Output of a DFT surrogate:

Q: What does ML-r²SCAN give for hexagonal CaIr6Ge3Zn (P-6m2, #187)?
A: The speed of sound (transverse waves) is 2.53 km s⁻¹.

Task: estimate the ML-r²SCAN result for tetragonal Zr2Sc7Al3In3Co5 (P4mm, #99).
Answer: speed of sound (transverse waves) 3.16 km s⁻¹

Task: estimate the ML-r²SCAN result for orthorhombic Er2Fe3B6 (Cmmm, #65).
Answer: speed of sound (transverse waves) 4.26 km s⁻¹

Q: What does ML-r²SCAN give for monoclinic Co4Ni2Ir3 (C2/m, #12)?
A: The speed of sound (transverse waves) is 2.75 km s⁻¹.

Q: What does ML-r²SCAN give for tetragonal Tb2NbPd (P4/mmm, #123)?
A: The speed of sound (transverse waves) is 1.89 km s⁻¹.

Q: What does ML-r²SCAN give for hexagonal SnCuLa (P-62m, #189)?
A: The speed of sound (transverse waves) is 2.29 km s⁻¹.

Task: estimate the ML-r²SCAN result for Li5Zr3Ge8 (P-3m1).
Answer: speed of sound (transverse waves) 3.01 km s⁻¹

Q: What does ML-r²SCAN give for tetragonal Au4Ga3 (I4/mmm, #139)?
A: The speed of sound (transverse waves) is 1.28 km s⁻¹.